Machine-learning estimates, not calculations

[ML-estimated HSE06] 4H-SiC (space group P63mc), O_i defect in the first coordination shell of F on the Si sublattice: binding energy, neutral complex from neutral partners = 3.75 eV